{"compound": "CoNiTe8RuRh(110) surface", "space_group": "P21/c", "method": "ML-r2SCAN meta-GGA", "work function [eV]": 4.9}
{"compound": "Y2InGa2(112) surface", "space_group": "P4/mbm", "method": "ML-r2SCAN meta-GGA", "work function [eV]": 3.8}
{"compound": "CsPt4Si3(001) surface", "space_group": "P4/mmm", "method": "ML-r2SCAN+rVV10", "work function [eV]": 1.3}
{"compound": "Ni2RuIr2", "space_group": "C2/m", "system": "(20-1) surface", "method": "ML-r2SCAN+rVV10", "work function [eV]": 5.1}